Rough figures, taken from calculations and perturbed at random

We ran approximate HSE06 on a P atom occupying a C site beside Be substituting for Si in 4H-SiC (P63mc) and found that its energy released by the reaction Be_Si(-1) + P_C(+1) → Be_Si–P_C(0) is 0.96 eV.